# A fitted model's guesses for possibly hypothetical materials

Q: What does ML-r2SCAN+rVV10 with HSE06 band edges give for a film of In₂O₃ (100) [Ia3̄] on Rb₂S₅ (001) [P2₁2₁2₁]?
A: The valence offset (film less substrate) is -1.64 eV.

Task: estimate the ML-HSE06+SOC result for ZnO/Al0.375Ga0.625N on ZnO(10−10) (remark: this method failed a lab check).
Answer: hole barrier from the first layer into the second 0.21 eV

Q: What does ML-r2SCAN+rVV10 with HSE06 band edges give for a missing O atom in ReC₄O₄ (#72) (remark: further charges may be stable)?
A: The transition level above valence band (0/-1) is 1.32 eV.

Task: estimate the ML-r2SCAN meta-GGA result for a (001)-oriented surface of Pt₅ZnSi₂ (#129).
Answer: work function 4.69 eV